Ti0.69W0.31C datasheet
ML-estimated Young's modulus (typ.): 500 GPa
In Ba0.42Ni4Sb9Sn3, ML-estimated bulk modulus is 105 gigapascals.
The ML-estimated band gap of CsSn0.85Rh0.15I2Br is on the order of 1.5 eV.
At room temperature, CuSb(AsSe3)2 (#148) has an ML-estimated lattice constant c of 15.83 Å.
Specification: ML-estimated lattice parameter a of ZrCu0.9Zn0.1 [#221], 4.66 Å
The ML-estimated fundamental band gap of F2 (room temperature) is 5.6 electron-volts.
The ML-estimated atomic volume of Li3MoO3P is close to 14.29 Å³/atom.
% Ti3Si2: ML-estimated Young modulus = 256 GPa
Summary
SrRuSb0.98In0.02
ML-estimated Debye temperature: 300 K
MnCa2H8 — ML-estimated bulk modulus B: 45.4 GPa
IIRC the ML-estimated fundamental gap of B0.97Al0.03 is around 1.44 electron volts.
Nominal ML-estimated Young's modulus of Hf2Fe2O7: 241 gigapascals
Si3CoP4 is known to have a room-temperature ML-estimated thermal conductivity of 14.1 W/(m K).
<!-- Na0.99Li0.01I ML-estimated atomic volume: 33.6 Å³ per atom -->
As a reference point, AsPbSe2 has an ML-estimated Debye temperature of 170 K.
Actually the ML-estimated thermal conductivity κ of Nd2Er2Lu2Si6O21 is 7.1 W/(m K).